Task: estimate the ML-r2SCAN result for Ga2 Rh3 Sc3 Sn1 (space group P-62m).
Answer: stiffness coefficient c13 108 GPa

Q: What does ML-r2SCAN give for Ga2 Ni1 Sn3 Ta2 (space group P-4m2)?
A: The rms Fermi velocity ⟨v_F²⟩^(1/2) is 3.91 ×10⁵ m/s.

Task: estimate the ML-r2SCAN result for Ba1 Zn2 (space group P6_3/mmc).
Answer: average interband ε₂ between 800 and 2500 nm 36.4

Task: estimate the ML-r2SCAN result for Co2 Cs1 S2 (space group I4/mmm).
Answer: real part ε1 of the complex permittivity for 633 nm light 5.9